Estimates, from a fitted model

Subject: RbRe2O6 ML-estimated Debye characteristic temperature
Hi, the value is 438 K.
Subject: Fm-3m Na0.3K0.7F ML-estimated Poisson ratio
Hi, the value is 0.26.
Subject: K₂Eu₃Si₂S₈ ML-estimated band-gap energy
Hi, the value is 2.1 electron-volts.
Subject: CaC₅.₉₅O₀.₀₅ [R-3m] ML-estimated bulk modulus
Hi, the value is 99 GPa.
Subject: Pb₁₀Bi₃Br₃O₁₃ ML-estimated band-gap energy
Hi, the value is 2.7 electron-volts.
Subject: Mg₂P₃H₁₇Zr₄N₂O₁₂ ML-estimated average atomic volume
Hi, the value is 11.19 Å³.
Subject: Co₂Cl₂O₅ (P-1) ML-estimated average atomic volume
Hi, the value is 13.84 Å³.
Subject: GaCu₀.₂₆₂₅Ag₁.₄₈₇₅Se₁₁Sb₅.₇₅ ML-estimated band-gap energy
Hi, the value is 1.3 electron-volts.
Subject: NiC₃F₅ ML-estimated Debye characteristic temperature
Hi, the value is 281 K.
Subject: Rb₀.₈Cs₀.₂AuI₃ (space group C2/m) ML-estimated band-gap energy
Hi, the value is 1.4 electron-volts.
Subject: Mg₀.₉₇Ba₀.₀₃Zn₃S₄ ML-estimated band-gap energy
Hi, the value is 3.9 electron-volts.
Subject: GaAsF6 ML-estimated bulk modulus
Hi, the value is 21.4 GPa.
Subject: Ba₂Ni₀.₉₂Cu₀.₀₈WO₆ ML-estimated band-gap energy
Hi, the value is 3.1 electron-volts.
Subject: P6₃/mmc AgTi₂C ML-estimated a-axis length
Hi, the value is 3.239 Å.
Subject: NiH₈O₆N₂Cl₂ ML-estimated average atomic volume
Hi, the value is 10.48 Å³.
Subject: AlGeTe₃ ML-estimated total thermal conductivity
Hi, the value is 0.91 W/(m K).